| formula | space group | system | functional | remark | result |
|---|---|---|---|---|---|
| LiAl2Cr3O8 | R3m | - | ML-r2SCAN+U | - | m$_{e}$* 3.0 m_0 |
| Co2 Sc1 | P6$_{3}$/mmc | - | ML-r²SCAN | - | resistivity ρ at 300 K 42.4 micro-ohm cm |
| amorphous 37.9Nb$_{2}$O$_{5}$-27.6HfO$_{2}$-24.8TiO$_{2}$-9.7SiO$_{2}$ (mol%) | - | - | ML-r2SCAN+rVV10 | a learned potential made the glass | formation energy relative to the pure elements -3.09 eV atom⁻¹ |
| C$_{24}$H$_{20}$FeTc$_{10}$O$_{2}$ | P$\bar{1}$ | - | ML-r2SCAN+rVV10 | - | estimated band gap 0.68 eV |
| Cu(001) on top of ZrO$_{2}$(100) (polar orthorhombic hafnia structure) | - | - | ML-r2SCAN+rVV10 with HSE06 band edges | - | Schottky barrier height for electrons 1.33 eV |
| Al9 La2 Rh3 | C2/c | Va$_{\mathrm{Al}}^{×}$ center, Al-rich | ML-r²SCAN | - | defect formation enthalpy ΔH$_{f}$ 2.40 eV |
| Rh4InAs3 | Imm2 | - | ML-r2SCAN, quasi-harmonic to first order | - | r²SCAN orientation-averaged coefficient of linear thermal expansion at 300 K 9.7 ppm/K |
| Ga1 Sc1 Te2 | Pmc2$_{1}$ | (010) slab | ML-r²SCAN | - | specific surface energy 0.19 J/m2 |
| Er3Si5 on InAs(001) | - | - | ML-r²SCAN | - | specific interface energy γ$_{i}$ 0.09 J/m2 |
| In1 Mg1 Sc3 | Cmcm | - | ML-r2SCAN+rVV10 | - | elastic shear modulus 38.9 GPa |
| amorphous 63.6Al$_{2}$O$_{3}$-18.2Nb$_{2}$O$_{5}$-18.2HfO$_{2}$ (mol%) | - | - | ML-r2SCAN+rVV10 | a learned potential made the glass | volumetric mass density 4.42 g/cm^3 |
| monolayer PbI2 on Td-WTe2 | - | - | ML-r2SCAN+rVV10 with HSE06 band edges | this method failed a lab check | Schottky barrier height for electrons 0.41 eV |